Estimated by a model fitted to DFT

According to ML-r²SCAN+rVV10, Pnma Mg2SiO4(101) on R-3m CuInO2(11-20) has a W_sep of 2.04 J/m^2.